Values estimated by a neural network

compound; symmetry; functional; e⁻ polaron binding energy [meV]
TlPb2Cl5; I4/mcm; ML-r2SCAN+rVV10 and r2SCAN; 97